Estimated by a model fitted to DFT

formula  theory  separation work [J m⁻²]
cubic Ir (111) on body-centered cubic Ra (110)  estimated r²SCAN+rVV10  2.73